ML estimates (not calculations):

Crystal & Space group & Case & Theory & Remark & Result \\
\hline
BiCaO$_6$SrTb & P2$_1$, #4 & - & ML-r²SCAN+rVV10 & - & hole mass 5 m_e \\
Nb$_4$N$_5$/ZnO(0001) metal-semiconductor junction & - & - & ML-r²SCAN with HSE06 band edges & this method failed a lab check & electron barrier -0.4 eV \\
CeZr3O8 & P-1 & (102) surface, from the bulk band edges & ML-HSE & - & ionization energy 7.3 eV \\
Mn10H8Cl6O7 & P-1 & - & ML-HSE & - & estimated band gap 3.7 eV \\
Ir(111) on BaWO4(101) (scheelite structure) & - & - & ML-r²SCAN+rVV10 with HSE06 band edges & - & electron barrier 3.2 eV \\
GeKPrSe$_4$ & Cmme, #67 & - & ML-r²SCAN and r²SCAN+rVV10 & - & static permittivity 11 \\
amorphous Co49Zn26Hf25 oxide & - & - & ML-r²SCAN+rVV10 & a learned potential made the glass & density 7.0 g/cm³ \\
C24H16O4 & C2 & at 300 K & ML-r²SCAN & - & isotopically pure lattice thermal conductivity 2.4 W/(m K) \\
film of Hf$_3$Pb on amorphous HfO$_2$, with 2 O/nm² at the interface & - & - & ML-r²SCAN & a learned potential made the glass & unrelaxed work of separation 3.3 J/m² \\
Tm2NiGa & P21/m & - & ML-r²SCAN, quasi-harmonic to first order & - & mean linear thermal expansion at 300 K by r2SCAN 12 10⁻⁶/K \\
Al$_2$RhSn & Cmcm, #63 & - & ML-r²SCAN & - & plasma frequency 4.8 eV \\
Cu(110)/1L-Bi$_2$Se$_3$ contact & - & - & ML-r²SCAN+rVV10 with HSE06 band edges & this method failed a lab check & electron barrier -0.8 eV \\
Ba$_2$O$_3$Sr (21$\bar{3}$2) surface & P$\bar{3}$m1, #164 & - & ML-r²SCAN & - & surface energy 0.5 J/m2 \\
NaSbO3/SrSnO3 on AgNbO3(001) & - & - & an ML model of a dielectric-dependent hybrid+SOC & this method failed a lab check & electron barrier from the first layer into the second 1.5 eV \\
CoO$_5$Zn$_4$ & P3m1, #156 & - & ML-r²SCAN+U and HSE06 & - & electronic permittivity 4.0 \\
TcMo4Si3 & P-3m1 & - & ML-r²SCAN & - & bulk modulus 255 GPa \\
cadmium antimonide & Pbca, #61 & Sb and Cd on each other's sites, charge: 0 & ML-r²SCAN & - & energy to exchange two nearby atoms 1.7 eV \\
MgN$_2$W & P6$_3$/mmc, #194 & - & ML-r²SCAN & - & static permittivity 15 \\
Bi$_4$Sr$_2$Y$_3$ & P2$_1$/c, #14 & - & ML-r²SCAN+rVV10 & - & plasma frequency 1.1 eV \\
GaHf$_3$Mn$_8$ & P1, #1 & - & ML-r²SCAN & - & energy of formation -0.1 eV/atom \\
glassy aluminum silicon zirconium oxide (Si/(Al+Si+Zr) = 0.29, Zr/(Al+Si+Zr) = 0.12) & - & - & ML-r²SCAN+rVV10 & a learned potential made the glass & Young's modulus 118 GPa \\
AsAu$_2$Na$_4$Sb (010) surface & Amm2, #38 & - & ML-r²SCAN & - & surface energy 0.4 J/m2 \\
BeCu$_2$MoSe$_6$Si (100) surface & I$\bar{4}$, #82 & - & ML-r²SCAN+rVV10 & - & surface energy 0.5 J/m2 \\
cubic RuS$_2$(100)/tetragonal Bi$_2$OS$_2$(001) junction & - & - & ML-r²SCAN+rVV10 with HSE06 band edges & - & valence offset (film less substrate) -0.1 eV \\